These calculated values have been blurred a little, so none is exact

Within approximate hybrid DFT (HSE06), a germanium-for-gallium substitution adjacent to a silicon-for-gallium substitution in α-gallium nitride is found to have an association energy (EF at the VBM, positive means attraction) of -0.15 eV.